Estimates, from a fitted model

# ML-estimated resistivity [microhm-centimetres]
Ag2Pd = 2.76
Hf1.04Mn0.9964Fe0.0636P0.9 = 187
GaGe3Hf2K = 91
FGa2 = 30.7
Cu0.3Co0.7 (P63/mmc) = 8.2
CuErP = 59
La5Ru3Ga2 = 185
Ru2SiSnY = 40.5
FeGe3La5 = 355
NaO6Os2 = 262
Tm3Yb = 46.8
Hf0.96Zr0.04RuGe (P-62m) = 99
Cr3LiN = 98
Al9Ce2CoGe2 = 55
Ag2Ge2Ta = 94
BaNi5 = 30.8
Al3Nd3ScSi2 = 104
Co0.98Sr0.02S2 = 181
B2Fe2Ni (Cmmm) = 64
SrZnGe = 87
GePt3Sm = 125
ErPdSi = 66
PdFe2S4 = 683
GeW = 97
B2NPd2Tm = 96
K0.95Ni1.86S0.02Se1.98 = 298
AlAuSi = 35.0
Cr4Ge5Zr2 = 173
Sr0.5Zr0.5 = 59
AsSnTi2 = 75
Mo0.9Ta0.1 = 7.4
AuLuPb = 79